# Machine-learning estimates for real and hypothetical materials

ML-r2SCAN meta-GGA run on tetragonal AgIrZr4 (001) surface (P4/mmm, no. 123) finished: surface energy γ = 1.37 J m-2